Estimated by a model fitted to DFT

* monoclinic ZrO2 in P21/c, La on Zr's site next to Sn on Zr's site: ML-HSE06 hybrid DFT association energy for neutral pair from neutral constituents (positive means attraction) 0.43 eV
* monoclinic hafnium dioxide, lithium-for-hafnium substitution next to a carbon-for-oxygen substitution: ML-HSE06 hybrid DFT association energy for (C_{O}-Li_{Hf})′ from C_{O}•• + Li_{Hf}′′′ (positive means attraction) 2.97 eV
* alpha-quartz silicon dioxide, interstitial potassium next to a gallium-for-oxygen substitution: ML-estimated HSE06 hybrid DFT association energy for (Ga_{O}-K_{i})′′ from Ga_{O}′ + K_{i}′ (positive means attraction) 0.61 eV
* wurtzite AlN in P63mc, Lu on Al's site next to Sr on Al's site: surrogate HSE06 hybrid DFT association energy for n-type limit, E_F = E_c (positive means attraction) -0.02 eV
* HfZrO4 in Pc, Mg on Zr's site next to interstitial H, an ordered alloy: surrogate HSE06 hybrid DFT association energy for (Mg_{Zr}-H_{i})• from Mg_{Zr}× + H_{i}• (positive means attraction) 0.62 eV
* monoclinic gallia, interstitial nickel next to a native gallium interstitial: surrogate HSE06 hybrid DFT association energy for (Ga_{i}-Ni_{i})••••• from Ga_{i}••• + Ni_{i}•• (positive means attraction) -1.7 eV
* corundum (aluminium oxide), oxygen vacancy defect next to antisite oxygen on the aluminum sublattice: ML-HSE06 hybrid DFT association energy for neutral pair from neutral constituents (positive means attraction) 3.14 eV
* diamond-cubic germanium in Fd-3m, interstitial carbon next to a substitutional silver atom: ML-estimated HSE06 hybrid DFT association energy for (Ag_{Ge}-C_{i})• from Ag_{Ge}× + C_{i}• (positive means attraction) 1.14 eV
* alpha-quartz germanium oxide, antimony-for-germanium substitution next to a cadmium-for-germanium substitution: surrogate HSE06 hybrid DFT association energy for (Cd_{Ge}-Sb_{Ge})′ from Cd_{Ge}′′ + Sb_{Ge}• (positive means attraction) 1.57 eV
* diamond cubic elemental silicon, interstitial fluorine next to a substitutional chlorine atom: ML-HSE06 hybrid DFT association energy for n-type limit, E_F = E_c (positive means attraction) 1.75 eV
* 3C-carborundum, interstitial copper next to a molybdenum-for-carbon substitution: estimated HSE06 hybrid DFT association energy for (Mo_{C}-Cu_{i})•• from Mo_{C}• + Cu_{i}• (positive means attraction) 0.12 eV
* sinoite (disilicon dinitride oxide), interstitial copper next to a phosphorus-for-silicon substitution: surrogate HSE06 hybrid DFT association energy for (P_{Si}-Cu_{i})× from P_{Si}′ + Cu_{i}• (positive means attraction) 2.33 eV